Provenance: each value below was estimated by a machine-learned model emulating the named method, and none was calculated or measured. Some random noise has been added.

Within estimated r²SCAN, the relaxed work of separation for Al (001) deposited over 2.6 atoms/nm² of Ti on HfSi2 (111) (remark: not checked against measurements) comes to 2.20 J m⁻².
Property: relaxed work of adhesion; system: the Ir (001)/Y2O3 (110) stack with 3.8 atoms of Cr per square nanometre between the layers (remark: not checked against measurements); estimated r²SCAN value: about 1.9 J m⁻².
The relaxed work of adhesion obtained with estimated r2SCAN+rVV10 for an interface holding 1/3 ML of Zr between Mo (110) and Pd-terminated PdCoO2 (0001) (remark: this method has passed no lab check, and failed one on pairs that react) is 2.84 J m⁻².
Method: estimated r²SCAN; property: relaxed work of separation (impurity left on the energetically preferred surface); structure: BaO (110) covered first with an amount of H equivalent to 1.09 ML and then with Ta (110) (remark: not checked against measurements); value: 0.7 J m⁻².
For the relaxed adhesion energy (work per area to split the interface, minimized over which surface keeps the impurity) of the Au (111)-on-Y2SiO5 (-111) interface carrying 7.9e14 atoms/cm² of O (remark: this method failed a lab check: a work of adhesion's change between two substrates), estimated r2SCAN+rVV10 yields about 1.1 J m⁻².
Turning to TiN (001)/Ta3N5 (110) with a sheet density of 1.2e15 Cl atoms per cm² between film and substrate (remark: not checked against measurements), the estimated r²SCAN film-substrate work of separation (including relaxation, with the impurity remaining on the surface where it is more stable) amounts to 0.23 J m⁻².
Note on CuZn (110) on Mo2C (111) with F at an areal density of 3.4 nm^-2 between them (remark: this method has passed no lab check, and failed one on pairs that react): work of separation (relaxed separated slabs minus the joined interface, per unit area, with the impurity on its preferred side) with estimated r2SCAN+rVV10 is 1.8 J m⁻².
